Estimated by a model fitted to DFT

hexagonal BN, F at the N position next to La at the B position; surrogate HSE06; Eb (EF at the VBM, energy cost of separating the pair): 1.18 eV
Si, Li at an interstitial site next to N at an interstitial site; ML-predicted HSE06 (remark: shallow levels aren't counted); (+/0) thermodynamic transition level above the valence band edge: 0.17 eV
AlN, Ga at the Al position next to Na at the Al position; ML-HSE06 (remark: shallow levels aren't counted); (0/-) thermodynamic transition level above the valence band edge: 1.2 eV
cuprite (Cu2O), Mo at the Cu position next to Zr at the Cu position; ML-estimated HSE06; Eb (EF at midgap, energy cost of separating the pair): -0.23 eV